* Zn$_{2}$(CN$_{2}$)F$_{2}$ in P$\bar{3}$m1: ML-HSE06 predicted E$_{g}$ 4.41 eV
* Sc$_{4}$N$_{3}$ in Cmmm: ML-HSE06 predicted E$_{g}$ 0.00 eV